Estimates from a network trained on simulations for possibly hypothetical materials (not first-principles results).

triclinic GaIn4Al4La3P12 (P-1, triclinic)
functional: ML-r²SCAN
ε_elec from r2SCAN: 10.2

Lu2ZnO4 (Cmc21), (010) surface
functional: ML-r²SCAN
surface formation energy: 1.18 J m⁻²

orthorhombic Cu2Rh4B3 (Amm2, orthorhombic), V_Cu^{0}, Cu-rich
functional: ML-r²SCAN
formation energy E_f: 0.97 eV

HfSiO4/Au3Mn interface, with 2 O/nm² at the interface
functional: ML-r²SCAN
remark: a learned potential made the glass
ideal work of separation with unrelaxed surfaces: 1.22 J m⁻²

trigonal ordered Ga0.5Sc0.5N (P3m1, trigonal), V_N
functional: ML-r2SCAN with HSE06 band edges
remark: further charges may be stable
(0/−) thermodynamic transition level above the valence band edge: 2.99 eV

Al2O3/Pd3Cu interface, with 2 O/nm² at the interface
functional: ML-r²SCAN
remark: a learned potential made the glass
ideal work of separation with unrelaxed surfaces: 1.56 J m⁻²

fluorine in silver at 750 K
functional: ML-r²SCAN
grain boundary segregation free energy: -0.59 eV

1L-TiS3 contacted by Bi(0001)
functional: ML-r2SCAN+rVV10
work of separation without relaxation: 0.35 J m⁻²

orthorhombic SrPtSe (Pca21, orthorhombic)
functional: ML-r2SCAN+rVV10
shear modulus of elasticity: 24.9 GPa

amorphous Ta20Ga60Te20
functional: ML-r2SCAN+rVV10
remark: a learned potential made the glass
ΔE_form: -0.05 eV atom⁻¹

hexagonal Cu2Hf (P63/mmc, hexagonal)
functional: ML-r²SCAN
shear modulus of elasticity: 58 GPa

Sr4LaCdAgBiAs3 (P-4), at 300 K
functional: ML-r2SCAN+rVV10
isotope-pure lattice thermal conductivity (LTC): 1.26 W/(m K)

CdSb2 (Pna21), (100) surface
functional: ML-r²SCAN
ionization potential: 4.63 eV

amorphous As84Y16 oxynitride with 43% N
functional: ML-r²SCAN
remark: a learned potential made the glass
static k value: 13.5

cubic InSb(111)A/trigonal Tm2O2S(01-11) stack
functional: ML-r2SCAN+rVV10 with HSE06 band edges
remark: 4f levels left out
valence band lineup (InSb measured from Tm2O2S): 2.53 eV

Ca0.7Ga0.3O0.99N0.11 on an InAlAs2 substrate
functional: ML-r2SCAN with hybrid band edges
remark: a learned potential made the glass; this method failed a lab check
conduction band lineup (Ca0.7Ga0.3O0.99N0.11 measured from InAlAs2): 0.98 eV

Y3Mg3PtSi2 (P63mc), (10-10) surface
functional: ML-r²SCAN
surface formation energy: 1.22 J m⁻²

Ag2AlTe3 (Imm2)
functional: ML-HSE
estimated bandgap: 0.00 eV

hexagonal Pt3Pd2Ir8Ni3Ga4 (P63/mmc, hexagonal)
functional: ML-r²SCAN
plasma frequency: 3.26 eV

tetragonal AlAuB2 (P4/nmm, tetragonal)
functional: ML-r²SCAN
heat of formation: 0.03 eV atom⁻¹

monoclinic Nb2BaKO6F (Cc, monoclinic)
functional: ML-r²SCAN
hole effective mass: 2.96 m₀

cubic Si(111)/cubic CdTe(110) stack
functional: ML-r2SCAN+rVV10 with HSE06 band edges
valence band lineup (Si measured from CdTe): 0.68 eV

WSi3 on amorphous Al2O3 with 7 O/nm² between them
functional: ML-r²SCAN
remark: a learned potential made the glass
ideal work of separation with unrelaxed surfaces: 1.96 J m⁻²

rhombohedral PdBi8Ni3YLa3 (R-3, rhombohedral)
functional: ML-r²SCAN
plasma frequency: 2.96 eV

tetragonal MoTaN (P4/nmm, tetragonal), V_N^{0}, N-rich
functional: ML-r²SCAN
formation energy E_f: 3.11 eV

cubic BaSe(100)/tetragonal PtS(100) stack
functional: ML-r2SCAN+rVV10 with HSE06 band edges
valence band lineup (BaSe measured from PtS): -0.90 eV

cubic FeLiRb2F6 (Fm-3m, cubic)
functional: ML-r2SCAN+U
remark: without LO-TO splitting
highest Γ-point phonon frequency: 504 1/cm

triclinic Y2SrSi3O10 (P-1, triclinic), Ti_Y
functional: ML-HSE
remark: further charges may be stable
(0/−) thermodynamic transition level above the valence band edge: 5.64 eV

Si0.5625Ge0.4375/Si0.84375Ge0.15625 on Si(110)
functional: ML-HSE06 + SOC
remark: this method failed a lab check
valence band lineup (Si0.5625Ge0.4375 measured from Si0.84375Ge0.15625): 0.30 eV

trigonal Ga5In3Th3Rb2Cl24 (P-31c, trigonal)
functional: ML-r2SCAN+rVV10
estimated bandgap: 3.05 eV

cubic GaTiAg2 (211) (Fm-3m, cubic)
functional: ML-r²SCAN
workfunction: 4.20 eV

tetragonal Nd10SiO40Ta9 (I-4, tetragonal)
functional: ML-r²SCAN
heat of formation: -3.46 eV atom⁻¹